Surrogate-model predictions

crystal, theory, remark, interfacial work of separation [J m⁻²]
R-3 CaSnF6(01-12) on R-3m RbErO2(0001), ML-estimated r2SCAN+rVV10, -, 0.43
cubic ZrIr₃(100) on cubic ZnS(100), ML-estimated r2SCAN+rVV10, this method failed a lab check: work of separation, 2.9
Fm-3m Al(111) on R-3m Ba3P2O8(0001), ML-estimated r2SCAN+rVV10, this method failed a lab check: work of separation, 0.32
monoclinic MnPS₃(001) on 6H SiC(0001)B, ML-estimated r2SCAN+rVV10, -, 0.84
Sr(111) on Y-ended YB2(0001) (aluminium diboride structure), ML-estimated r2SCAN+rVV10, "this method has passed no lab check, and failed one on pairs that react", 1.1
B-terminated aluminium diboride-structured NbB₂(0001) with a La(111) overlayer, ML-estimated r2SCAN+rVV10, "this method has passed no lab check, and failed one on pairs that react", 4.02
cubic NdHg(100) on trigonal Tm₂O₂S(011̄1), ML-estimated r2SCAN+rVV10, this method failed a lab check: work of separation, 2.21
cubic NbFeSb(110) on rhombohedral TeO₃(112̄0), ML-estimated r2SCAN+rVV10, -, 4.15
Pm-3m HoHg(110) on Pm-3m Sr3SnO(110), ML-estimated r2SCAN+rVV10, -, 1.29
hexagonal NbSi₂(101̄0) on cubic SrTiO₃(100), ML-estimated r2SCAN+rVV10, this method failed a lab check: work of separation, 2.07
tetragonal W₂B(211) on cubic Fe(100), ML-estimated r2SCAN+rVV10, -, 4.82
β-NaFeO2-structured LiGaO₂(010) with a Pd(111) overlayer, ML-estimated r2SCAN+rVV10, this method failed a lab check: a work of adhesion's change between two substrates, 1.41